compound  symmetry  case  theory  remark  result
CaP4H8C2N4O6  P-1  -  ML-r2SCAN+rVV10  -  hole mass 7.2 m_e
Tb<sub>4</sub>Ti<sub>3</sub>O<sub>12</sub>  #148  iron dopant on a terbium site  ML-HSE06  further charges may be stable; 4f levels left out  (0/1+) defect level above the top of the valence band 0.66 eV
Hf<sub>2</sub>Ni–AlGaN<sub>2</sub>(000-1) interface  -  -  ML-r²SCAN  -  interface energy per unit area -1.43 J/m²
Ca2Pd6B  P4/mmm  -  ML-r²SCAN  -  intraband plasma frequency 3.66 eV
TbPd6Ge4  R-3m, #166  -  ML-r2SCAN, quasi-harmonic to first order  -  mean linear thermal expansion coefficient at 300 K from r2SCAN 15.3 ppm/°C
TiYAu  #129  -  ML-r2SCAN+rVV10  -  modulus of elasticity in shear 38.5 GPa
scandium vanadate  #141  (102) surface, from the bulk band edges  ML-HSE06  -  VBM depth below vacuum 8.88 eV
Sr3Rh2Sb4  C2/m  Sr migration by the interstitial mechanism, path: the easiest  ML-r2SCAN on a learned potential's paths  -  migration energy 0.57 eV
K<sub>2</sub>Ti<sub>3</sub>O<sub>7</sub>  #11  -  ML-r²SCAN  -  bulk elastic modulus 85 GPa
ScGa<sub>3</sub>–SiGe(110) interface  -  -  ML-r2SCAN with HSE06 band edges  this method failed a lab check  φ<sub>Bn</sub> 0.60 eV
NiGeAsTe  R3m  -  ML-HSE06  -  estimated bandgap 0.00 eV
Na0.5Ag0.5NbO3/SrZr0.5Sn0.5O3 on SrSnO3(001)  -  -  an ML model of a dielectric-dependent hybrid+SOC  this method failed a lab check  conduction band offset E<sub>c</sub>(second layer) − E<sub>c</sub>(first layer) 2.98 eV
Li<sub>4</sub>EuIn  #216  -  ML-r²SCAN  -  ρ(300 K) 50 μΩ·cm
SrBi<sub>2</sub>N<sub>3</sub>F<sub>7</sub>  #1  -  ML-r2SCAN+U  without LO-TO splitting  highest Γ-point phonon frequency 2295 1/cm
CaSnAs2  I-42d  As on Sn's site  ML-HSE06  further charges may be stable  (0/1+) defect level above the top of the valence band 0.73 eV
VZn<sub>3</sub>–CdSe(0001) interface  -  -  ML-r²SCAN  -  interface energy per unit area 0.56 J/m²
Ca3Al2O6  P21/c  -  ML-PBEsol  -  modulus of elasticity in shear 43.9 GPa
Cr3YSn8La8  R-3m  -  ML-r²SCAN  -  estimated bandgap 0.00 eV
BiInO<sub>3</sub>/KTaO<sub>3</sub> on a (001) KTaO<sub>3</sub> substrate  -  -  an ML model of a dielectric-dependent hybrid+SOC  this method failed a lab check  valence band offset E<sub>v</sub>(first layer) − E<sub>v</sub>(second layer) 0.84 eV
Sc impurity in Pt at T = 750 K  -  -  ML-r²SCAN  -  free energy of solute segregation to grain boundaries -0.12 eV
LiAuTe<sub>2</sub>Se  #15  (001) surface  ML-r2SCAN+rVV10  -  surface energy per unit area 0.28 J/m²
Th<sub>4</sub>AuAs<sub>3</sub>  #221  -  ML-HSE06  -  estimated bandgap 0.00 eV
La<sub>3</sub>CuGeS<sub>7</sub>  #173  zirconium dopant on a lanthanum site, in the growth environment that most promotes this defect  ML-r2SCAN with HSE06 band edges  further charges may be stable  E<sub>form</sub> (E<sub>F</sub> at midgap) 0.99 eV
monolayer h-BN on NiSi2(110)  -  -  ML-r2SCAN+rVV10  -  W<sub>ad</sub> (unrelaxed) 0.32 J/m²
FeBi2Se4  C2/m  (10-2) surface  ML-r2SCAN+rVV10  -  surface energy per unit area 0.39 J/m²
ZnFe<sub>2</sub>PdO<sub>6</sub>  #22  -  ML-r2SCAN+U  without LO-TO splitting  highest Γ-point phonon frequency 666 1/cm
Ba<sub>x</sub>Sr<sub>1−x</sub>HfO<sub>3</sub> (x = 0.5)/LaAlO<sub>3</sub> on a (001) NdGaO<sub>3</sub> substrate  -  -  an ML model of a dielectric-dependent hybrid+SOC  this method failed a lab check  valence band offset E<sub>v</sub>(first layer) − E<sub>v</sub>(second layer) -0.34 eV
kesterite copper cobalt tin selenide  -  -  ML-r2SCANh  -  enthalpy of formation -0.40 eV per atom
CsScPo<sub>3</sub>Ge<sub>3</sub>O<sub>14</sub>  #2  -  ML-HSE06  -  estimated bandgap 4.63 eV
a-Sr<sub>0.48</sub>Si<sub>0.38</sub>Zr<sub>0.14</sub>O<sub>x</sub>  -  -  ML-r2SCAN+rVV10  a learned potential made the glass  formation energy per atom -3.29 eV per atom
KSrBi  #129  -  ML-r²SCAN  -  electronic dielectric permittivity ε<sub>el</sub> (r2SCAN meta-GGA) 6.40
crystalline Be on amorphous ZrO2  -  -  ML-r²SCAN  a learned potential made the glass; this method failed a lab check  metal gate effective work function 3.92 eV